{"formula": "Ta3Mo2Os", "sg": "P-3m1", "xc": "ML-DFT-r2SCAN", "predicted band gap [eV]": 0.00}
{"formula": "amorphous Nb39Al38Si11Hf12 oxide", "xc": "ML-r2SCAN with HSE06's shift", "remark": "a learned potential made the glass; this method failed a lab check", "predicted Tauc gap [eV]": 4.43}
{"formula": "Rb2Zn3ScF12", "sg": "R3m", "xc": "ML-DFT-r2SCAN", "plasma frequency [eV]": 0.86}
{"formula": "O18H14BrN", "sg": "P1", "xc": "ML-r2SCAN+rVV10", "electron effective mass [m_e]": 3.0}
{"formula": "amorphous Fe65Ni18B10Si7", "xc": "ML-DFT-r2SCAN", "remark": "a learned potential made the glass", "density [g/cm³]": 7.47}
{"formula": "In0.125Ga0.875Sb/Hg0.3125Mg0.6875S0.5Te0.5 interface grown on InP(110)", "xc": "ML-HSE06+SOC", "remark": "this method failed a lab check", "electron barrier from the first layer into the second [eV]": -0.13}
{"formula": "amorphous P–Si–O (21.7 at.% P, 8 at.% Si and 70.3 at.% O)", "xc": "ML-r2SCAN with HSE06's shift", "remark": "a learned potential made the glass; this method failed a lab check", "predicted Tauc gap [eV]": 7.47}
{"formula": "InAs/In0.5Al0.5As0.9375Sb0.0625 on InP(110)", "xc": "ML-HSE06+SOC", "remark": "this method failed a lab check", "hole barrier from the first layer into the second [eV]": 0.34}
{"formula": "Ba4ZnGa", "sg": "P4/mmm", "xc": "ML-r2SCAN+rVV10", "shear modulus [GPa]": 10.7}
{"formula": "amorphous MoTiAl (atomic ratio Mo:Ti:Al = 47:45:8)", "xc": "ML-DFT-r2SCAN", "remark": "a learned potential made the glass; the modulus is about 15% above a fully relaxed glass's", "Young's modulus [GPa]": 118}
{"formula": "Sn2TeSe", "sg": "P21/c", "xc": "ML-DFT-HSE06", "predicted band gap [eV]": 0.77}
{"formula": "RbLi2Mg6Cr3O24", "sg": "P1", "xc": "ML-DFT-r2SCAN", "electron effective mass [m_e]": 30}
{"formula": "Y4H8BrCl3O8", "sg": "P2_1/m", "xc": "ML-DFT-HSE06", "predicted band gap [eV]": 5.85}
{"formula": "amorphous Bi40Ba25Si18Ga17 oxide", "xc": "ML-r2SCAN with HSE06's shift", "remark": "a learned potential made the glass; this method failed a lab check", "predicted Tauc gap [eV]": 3.58}
{"formula": "Fddd BaAu2P4(001) on Fm-3m LaTe(100)", "xc": "ML-r2SCAN+rVV10", "remark": "this method failed a lab check", "work of separation [J/m²]": 1.43}
{"formula": "I4mm Pb2ZrTiO6(110) [perovskite (100)] on I4/m CsAgO(110)", "xc": "ML-r2SCAN+rVV10 with HSE06 band edges", "valence offset (film less substrate) [eV]": 0.48}
{"formula": "K2Na4Ca3Pb3O12", "sg": "R-3", "case": "(21-31) surface", "xc": "ML-DFT-r2SCAN", "ionization potential [eV]": 4.31}
{"formula": "HfS3", "sg": "P2_1/m", "case": "phosphorus dopant on a sulfur site", "xc": "ML-DFT-HSE06", "remark": "further charges may be stable", "transition level above valence band (0/-1) [eV]": 1.28}
{"formula": "MgTa3Fe3Pt6Au4", "sg": "P3m1", "xc": "ML-DFT-PBEsol", "resistivity at 300 K [μΩ cm]": 48}
{"formula": "GaSb/Cd0.0625Mg0.9375S0.4375Se0.5625 interface grown on GaSb(001)", "xc": "ML-HSE06+SOC", "remark": "this method failed a lab check", "hole barrier from the first layer into the second [eV]": 2.30}
{"formula": "interface between ZrRu2 and N-terminated diamond(001)", "xc": "ML-DFT-r2SCAN", "interface energy [J/m²]": 2.38}
{"formula": "Ni12PtSb3", "sg": "P4/mmm", "xc": "ML-DFT-PBEsol", "shear modulus [GPa]": 80}
{"formula": "Th2Ga3Ni3Ag3Au", "sg": "C2", "xc": "ML-r2SCAN, quasi-harmonic to first order", "mean linear thermal expansion at 300 K by r2SCAN [10⁻⁶/K]": 14.0}
{"formula": "Mo4GaNi2", "sg": "P63/mmc", "case": "(20-21) surface", "xc": "ML-DFT-r2SCAN", "surface energy [J/m2]": 2.68}